Estimates for ideal, clean interfaces

ML-predicted r2SCAN+rVV10 run on MgCN2(01-12) (R-3m) with an AlN(10-10) (P6_3mc) overlayer finished: interfacial work of separation = 1.8 J/m^2
ML-predicted r2SCAN+rVV10 run on CsCuO(100) (Cmcm) with a NbAs(001) (I4_1md) overlayer (remark: this method failed a lab check: work of separation) finished: interfacial work of separation = 0.42 J/m^2
ML-predicted r2SCAN+rVV10 run on BaSe3(100) (P-42_1m) with an IrSi(011) (Pnma) overlayer (remark: this method failed a lab check: work of separation) finished: interfacial work of separation = 1.16 J/m^2
ML-predicted r2SCAN+rVV10 run on Ga2AsP(112) (P-4m2) [zincblende (110)] with an Y2MoO6(010) (C2/c) overlayer finished: interfacial work of separation = 1.24 J/m^2
ML-predicted r2SCAN+rVV10 run on Rb2PtCl6(100) (Fm-3m) with a ZnP2(001) (P4_32_12) overlayer finished: interfacial work of separation = 0.34 J/m^2
ML-predicted r2SCAN+rVV10 run on ZrTe(10-11) (P-6m2) with a CrB4(100) (Pnnm) overlayer finished: interfacial work of separation = 3.69 J/m^2
ML-predicted r2SCAN+rVV10 run on PtSn(10-11) (P6_3/mmc) with a ScPd3(110) (Pm-3m) overlayer finished: interfacial work of separation = 3.14 J/m^2
ML-predicted r2SCAN+rVV10 run on Pnma IrSi(101) on P-3m1 Ta2C(10-10) finished: interfacial work of separation = 5.33 J/m^2
ML-predicted r2SCAN+rVV10 run on WSe2(0001) (P6_3/mmc) with a HfB2(10-11) (P6/mmm) overlayer (remark: this method failed a lab check: work of separation) finished: interfacial work of separation = 0.76 J/m^2
ML-predicted r2SCAN+rVV10 run on K3Bi(10-10) (P6_3/mmc) with a NbRu(101) (P4/mmm) overlayer (remark: this method failed a lab check: work of separation) finished: interfacial work of separation = 1 J/m^2
ML-predicted r2SCAN+rVV10 run on MoB2(01-12) (R-3m) with a ThP(100) (Fm-3m) overlayer finished: interfacial work of separation = 2.36 J/m^2
ML-predicted r2SCAN+rVV10 run on In(110) (I4/mmm) with a Nb4N5(001) (I4/m) overlayer finished: interfacial work of separation = 0.99 J/m^2
ML-predicted r2SCAN+rVV10 run on R32 Ni3Se2(01-12) on Fd-3m Lu2Ti2O7(110) (remark: this method failed a lab check: work of separation) finished: interfacial work of separation = 0.4 J/m^2
ML-predicted r2SCAN+rVV10 run on Nb3Si2(110) (P4/mbm) with a Ta3AlC2(0001) (P6_3/mmc) overlayer finished: interfacial work of separation = 4.69 J/m^2
ML-predicted r2SCAN+rVV10 run on P63/m Nb3S4(10-10) on 4H SiC(10-10) (remark: this method failed a lab check: work of separation) finished: interfacial work of separation = 1.94 J/m^2
ML-predicted r2SCAN+rVV10 run on I41/amd YSi2(103) on I41md TaP(001) finished: interfacial work of separation = 3.75 J/m^2